The following values are all machine-learning estimates of the named functional's results, rather than calculations or measurements. Some random noise has been added.

Going by ML-r²SCAN, the relaxed interfacial work of separation for an interface holding a sheet density of 1.0e15 hydrogen atoms per cm² between Au(111) and WO₃(001) (remark: not checked against measurements) should be about 0.0 J/m2.
Checked the ML-r²SCAN film-substrate work of separation (including relaxation, with the impurity remaining on the surface where it is more stable) for an overlayer of Al₃Sc(111) on MgF₂(110) with fluorine at a dose of 1.3e15 cm^-2 at the buried interface (remark: not checked against measurements) and got 0.64 J/m2.
The ML-HSE06 binding energy of the complex (neutral defects, positive if bound) for the Cr_Si–As_Si pair in zinc-blende GeSi (ordered mixed crystal) is 1.30 eV.
For reference, the ML-r²SCAN+rVV10 relaxed work of separation (impurity left on the energetically preferred surface) for the interface between TiN(001) and polar orthorhombic hafnia-type HfO₂(100) containing an amount of carbon equivalent to 0.19 ML (remark: this method failed a lab check: a work of adhesion's change between two substrates) is 1.53 J/m2.
With the ML-r²SCAN functional, the interfacial work of separation (both surfaces relaxed, impurity retained by the one that binds it more strongly) for Al₃Sc(111)/WSi₂(001) with 3.6e14 atoms/cm² of chromium between film and substrate (remark: not checked against measurements) works out to 2.51 J/m2.
